compound	space group	theory	resistivity ρ at 300 K [μΩ cm]
orthorhombic TiFeP	Pnma	ML-r²SCAN	99